RhMo2Lu3 (#65) by ML-r2SCAN meta-GGA -> ΘD 249 K
Ra3Na2Po3H4Ir (P1) by ML-r2SCAN meta-GGA -> ΘD 153 K
C10H18Cl2NiO8 (#14) by ML-r²SCAN+rVV10 -> ΘD 363 K
Cu2ZrBC (#14) by ML-r2SCAN meta-GGA -> ΘD 561 K
SrMg11Sc5Si2Sn (#160) by ML-r2SCAN meta-GGA -> ΘD 394 K
SrZn6Pd3O13 (P-31c) by ML-r2SCAN meta-GGA -> ΘD 452 K
ReCuNa2O6 (#14) by ML-r²SCAN+U -> ΘD 414 K
IrRhNdLaO6 (#146) by ML-r2SCAN meta-GGA -> ΘD 379 K
Tl2TiTeO6 (R3) by ML-r²SCAN+rVV10 -> ΘD 233 K
RhCoMn6 (#123) by ML-r2SCAN meta-GGA -> ΘD 445 K
Cu2B2Rh (#62) by ML-r2SCAN meta-GGA -> ΘD 470 K
Sc3CuZn3Si2 (P-62m) by ML-r2SCAN meta-GGA -> ΘD 492 K
W2BiNaO8 (#19) by ML-r2SCAN meta-GGA -> ΘD 295 K
ordered GaSn0.5Si0.5 (#187) by ML-r2SCAN meta-GGA -> ΘD 275 K
Cd3CuSi3Ag2GeS13 (#182) by ML-r2SCAN meta-GGA -> ΘD 259 K
Pt2MnLa (#119) by ML-r2SCAN meta-GGA -> ΘD 204 K